# Values estimated by a neural network for possibly hypothetical materials (not calculations)

At the ML-optB86b-vdW level, Ca2YTh2In (space group C2/m, No. 12) shows an E_f of -0.1 eV per atom. At the ML-DFT (r2SCAN) level, Y2SiTe5 (space group Pnma, No. 62) (remark: without LO-TO splitting) shows a maximum zone-center phonon frequency (no LO-TO splitting) of 334 cm-1. According to ML-r2SCAN+U, PbBiFeTiO6 (space group R3, No. 146) (remark: without LO-TO splitting) has a maximum zone-center phonon frequency (no LO-TO splitting) of 734 cm-1. According to ML-DFT (r2SCAN), Mg2Nb5CoMo (space group P21, No. 4) has an estimated bandgap of 0.0 eV.